Q: What does ML-r2SCAN+rVV10 with HSE06 band edges give for Ca (100) [Fm-3m] deposited on Ag₃AsS₃ (11-20) [R3c] (remark: this method failed a lab check)?
A: The electron barrier height is 0.6 eV.

Q: What does ML-r2SCAN+rVV10 with HSE06 band edges give for NbGa₃ (001) [I4/mmm] deposited on ZrO₂ (001) [P4₂/nmc] (remark: this method failed a lab check)?
A: The electron barrier height is 1.2 eV.

Task: estimate the ML-r2SCAN+rVV10 with HSE06 band edges result for P63/mmc Zr(0001) on Fd-3m Gd2Ti2O7(110) (remark: this method failed a lab check; 4f levels left out).
Answer: electron barrier height 0.5 eV

Q: What does ML-r2SCAN+rVV10 with HSE06 band edges give for Nb (111) [Im-3m] deposited on GeTe (11-20) [R3m] (remark: this method failed a lab check)?
A: The electron barrier height is 0.6 eV.

Task: estimate the ML-r2SCAN+rVV10 with HSE06 band edges result for Ta₂N (10-10) [P-31m] deposited on Sb₂Se₃ (100) [Pnma] (remark: this method failed a lab check).
Answer: electron barrier height 0.5 eV

Task: estimate the ML-r2SCAN+rVV10 with HSE06 band edges result for Y₅Si₃ (10-10) [P6₃/mcm] deposited on GeS₂ (001) [P2₁/c] (remark: this method failed a lab check).
Answer: electron barrier height 1.4 eV

Q: What does ML-r2SCAN+rVV10 with HSE06 band edges give for C (0001) [P6₃/mmc] deposited on GaP (111)A [F-43m] (remark: this method failed a lab check)?
A: The electron barrier height is 1.7 eV.

Q: What does ML-r2SCAN+rVV10 with HSE06 band edges give for R-3m Y2C(0001) on Pmc21 AlGaN2(110) [wurtzite (10-10)], fit 3 (remark: this method failed a lab check)?
A: The electron barrier height is 1.7 eV.

Task: estimate the ML-r2SCAN+rVV10 with HSE06 band edges result for TiIr₃ (100) [Pm-3m] deposited on WO₃ (001) [P4/nmm] (remark: this method failed a lab check).
Answer: electron barrier height -0.9 eV

Task: estimate the ML-r2SCAN+rVV10 with HSE06 band edges result for TiAlN₂ (001) [P4/mmm] [rock salt (100)] deposited on PtP₂ (100) [Pa-3] (remark: this method failed a lab check).
Answer: electron barrier height 1.2 eV

Task: estimate the ML-r2SCAN+rVV10 with HSE06 band edges result for P63/mmc NiSb(10-11) on Imma Zn2SnO4(001) [spinel (100)] (remark: this method failed a lab check).
Answer: electron barrier height 0.3 eV

Q: What does ML-r2SCAN+rVV10 with HSE06 band edges give for VRh₃ (111) [Pm-3m] deposited on KH (100) [Fm-3m] (remark: this method failed a lab check)?
A: The electron barrier height is 0.6 eV.